Task: estimate the ML-r2SCAN+rVV10 and r2SCAN result for Ni$_{2}$CdZn$_{2}$Sb$_{2}$Te$_{8}$ (space group R3, #146).
Answer: maximum effective transverse piezoelectric coefficient e$_{31}$,f 0.287 C m⁻²